Within ML-r2SCAN+rVV10 with HSE06 band edges, 1L tin monoxide supported on rhodium (100) (remark: this method failed a lab check) is found to have an n-type Schottky barrier height of 2.08 eV.

Within ML-r2SCAN+rVV10 with HSE06 band edges, 1L tin selenide supported on tin (100) (remark: this method failed a lab check) is found to have an n-type Schottky barrier height of 0.72 eV.

Within ML-r2SCAN+rVV10 with HSE06 band edges, 1L molybdenum ditelluride supported on molybdenum (100) (remark: this method failed a lab check) is found to have an n-type Schottky barrier height of 0.68 eV.

Within ML-r2SCAN+rVV10 with HSE06 band edges, 1L indium monoselenide supported on titanium carbide (100) (remark: this method failed a lab check) is found to have an n-type Schottky barrier height of 0.49 eV.

1L gallium selenide supported on purple plague (111) was studied in ML-r2SCAN+rVV10 with HSE06 band edges (remark: this method failed a lab check), where its n-type Schottky barrier height equals 0.74 eV.

1L zirconium trisulfide supported on platinum (100) was studied in ML-r2SCAN+rVV10 with HSE06 band edges (remark: this method failed a lab check), where its n-type Schottky barrier height equals 0.35 eV.

1L phosphorene supported on zirconium ditelluride was studied in ML-r2SCAN+rVV10 with HSE06 band edges (remark: this method failed a lab check), where its n-type Schottky barrier height equals 1.08 eV.

Within ML-r2SCAN+rVV10 with HSE06 band edges, 1L WSSe (Se side down) supported on cobalt disilicide (111) (remark: this method failed a lab check) is found to have an n-type Schottky barrier height of 1.68 eV.

Within ML-r2SCAN+rVV10 with HSE06 band edges, 1L zirconium triselenide supported on niobium (110) (remark: this method failed a lab check) is found to have an n-type Schottky barrier height of 0.06 eV.

Within ML-r2SCAN+rVV10 with HSE06 band edges, monolayer GeS on Cu(110) (remark: this method failed a lab check) is found to have an n-type Schottky barrier height of 0.91 eV.

monolayer BiOBr on RuAl(110) was studied in ML-r2SCAN+rVV10 with HSE06 band edges (remark: this method failed a lab check), where its n-type Schottky barrier height equals -0.44 eV.

1L lead iodide supported on lead (110) was studied in ML-r2SCAN+rVV10 with HSE06 band edges (remark: this method failed a lab check), where its n-type Schottky barrier height equals -0.28 eV.